{"compound": "Ca4MgO5", "space_group": "I4/m", "method": "ML-r2SCAN shifted to the HSE06 gap", "predicted offset of the absorption onset above the band gap [eV]": 0.24}
{"compound": "Ca6PbO8", "space_group": "Fm-3m", "method": "ML-r2SCAN shifted to the HSE06 gap", "predicted offset of the absorption onset above the band gap [eV]": 0.21}
{"compound": "GaVO4", "space_group": "I41/amd", "method": "ML-r2SCAN shifted to the HSE06 gap", "predicted offset of the absorption onset above the band gap [eV]": 0.22}
{"compound": "Cs2HfSeS2", "space_group": "Cmcm", "method": "ML-r2SCAN+rVV10 shifted to the HSE06 gap", "predicted offset of the absorption onset above the band gap [eV]": 0.10}
{"compound": "triclinic C28H24F8O10Mg", "space_group": "#2", "method": "ML-r2SCAN+rVV10 shifted to the HSE06 gap", "predicted offset of the absorption onset above the band gap [eV]": 0.04}
{"compound": "Cr2SeTeBr2", "space_group": "Pmm2", "method": "ML-r2SCAN+rVV10 shifted to the HSE06 gap", "predicted offset of the absorption onset above the band gap [eV]": 0.17}
{"compound": "rhombohedral ScGaO3", "space_group": "#148", "method": "ML-r2SCAN shifted to the HSE06 gap", "predicted offset of the absorption onset above the band gap [eV]": 0.11}
{"compound": "LaY3O4Cl4", "space_group": "Amm2", "method": "ML-r2SCAN+rVV10 shifted to the HSE06 gap", "predicted offset of the absorption onset above the band gap [eV]": 0.48}